Learned estimates of DFT results

crystal & symmetry & theory & plasma frequency [eV] \\
\hline
monoclinic Ba$_{2}$SrCaAg$_{3}$ & C2/m & ML-DFT-r2SCAN & 2.39 \\
monoclinic Sc$_{2}$Rh$_{3}$Ge$_{5}$ & C2/c & ML-DFT-r2SCAN & 2.42 \\
tetragonal Y$_{2}$AuPt$_{9}$ & P4/mmm & ML-DFT-r2SCAN & 4.20 \\
monoclinic YNi$_{2}$S$_{3}$ & C2/m & ML-DFT-r2SCAN & 1.43 \\
orthorhombic PbTaS$_{2}$ & Imm2 & ML-DFT-r2SCAN & 4.14 \\
monoclinic YbSbAuSe$_{2}$ & Cm & ML-r2SCAN+rVV10 & 1.80 \\
tetragonal La$_{2}$CoFe$_{3}$Si$_{4}$ & P-4m2 & ML-DFT-r2SCAN & 1.99 \\
hexagonal IrZnSi & P-6m2 & ML-DFT-r2SCAN & 6.55 \\
orthorhombic Ti$_{3}$TaV$_{8}$ & Immm & ML-DFT-r2SCAN & 2.71 \\
Ti4In3Ni3Rh4 & I4/mmm & ML-DFT-r2SCAN & 2.64 \\
GaNi4Mn3 & R-3m & ML-DFT-r2SCAN & 5.73 \\
tetragonal La$_{3}$Ru$_{2}$Pd & P4/mmm & ML-DFT-r2SCAN & 3.90 \\
trigonal Nb$_{4}$Fe$_{7}$Ge & P-3m1 & ML-DFT-r2SCAN & 2.12 \\
AgGaAl & I4mm & ML-DFT-r2SCAN & 8.85 \\
rhombohedral LaNiRhZn & R3m & ML-DFT-r2SCAN & 3.82 \\
WNi12Sn3 & P4/mmm & ML-DFT-r2SCAN & 2.29 \\